| crystal | symmetry | theory | hole mass [m_e] |
|---|---|---|---|
| Ca2ScBiTe3Se2 | P3m1 | ML-DFT (r2SCAN) | 0.53 |
| Cl48K18MnW7 | C2/m, no. 12 | ML-r²SCAN+U+rVV10 | 10.1 |
| CdF5Ga | C2/c, no. 15 | ML-DFT (r2SCAN) | 4.4 |
| Ca3LaN3 | P6_3/mmc, no. 194 | ML-DFT (r2SCAN) | 1.49 |
| CaCoO6SbSr | Pmmm, no. 47 | ML-hybrid DFT (HSE06) | 1.23 |
| GaAl3Sb2As2 | P-4m2 | ML-r²SCAN+rVV10 | 0.37 |
| Mg5N8Sn3Sr | P1, no. 1 | ML-DFT (r2SCAN) | 2.72 |
| Cs3Hg2F7 | I4/mmm | ML-DFT (r2SCAN) | 1.40 |
| Co3O7Zn | R-3, no. 148 | ML-r²SCAN+U | 5.3 |
| rubidium fluoride | Fm-3m, no. 225 | ML-DFT (r2SCAN) | 4.1 |
| MnGa2Cl2F2 | C2/m | ML-r²SCAN+U+rVV10 | 1.48 |
| AuO5RhW | C2/c, no. 15 | ML-DFT (r2SCAN) | 1.66 |
| C2Hg3K2S8 | P-1, no. 2 | ML-r²SCAN+rVV10 | 1.91 |
| CsLi2GaF6 | R3 | ML-r²SCAN+rVV10 | 20.0 |
| Cl8Ga2KRb | R-3, no. 148 | ML-r²SCAN+rVV10 | 11.0 |
| Br3Li8N9Si6 | P2_1/c, no. 14 | ML-DFT (r2SCAN) | 2.09 |